Predictions of a model fitted to DFT for possibly hypothetical materials (not calculations):

Q: What does ML-r2SCAN+rVV10 give for Zn3SbP [Cmmm]?
A: The G-modulus is 28.2 GPa.

Q: What does ML-r2SCAN meta-GGA give for KCa(CO3)F [P-62m]?
A: The isotropic average of the lattice thermal conductivity tensor at 300 K without isotopic disorder (phonon Boltzmann equation, r2SCAN meta-GGA) is 1.41 W/m·K.

Task: estimate the ML-HSE06 with spin–orbit coupling result for In0.1875Al0.8125As/In0.125Al0.6875Ga0.1875As0.875P0.125, pseudomorphic on InP(001) (remark: this method failed a lab check).
Answer: valence band offset (In0.1875Al0.8125As relative to In0.125Al0.6875Ga0.1875As0.875P0.125) -0.08 eV

Q: What does ML-HSE06 with spin–orbit coupling give for In0.5625Ga0.4375As0.3125P0.6875/Zn0.3125Mg0.6875Te, pseudomorphic on GaAs(110) (remark: this method failed a lab check)?
A: The conduction band offset (Zn0.3125Mg0.6875Te relative to In0.5625Ga0.4375As0.3125P0.6875) is 0.34 eV.